Estimated by a model fitted to DFT

Compound	Symmetry	Case	Theory	Remark	Result
monoclinic HfO2	-	1NN complex of an extra F atom between lattice sites with the Cu_i defect	surrogate HSE06	shallow levels aren't counted	+2/+1 charge-state transition energy above the VBM 0.99 eV
alpha-quartz SiO2	P3221	nearest-neighbour pair of interstitial C and the Li_i defect	estimated HSE06	shallow levels aren't counted	energy of the +3/+2 transition above the valence band top 1.07 eV
HfZrO4	Pc	Se_O substitutional defect in the first coordination shell of Se occupying one O site, an ordered alloy	ML-HSE06	shallow levels aren't counted	transition level for +4/+2 relative to the VBM 1.54 eV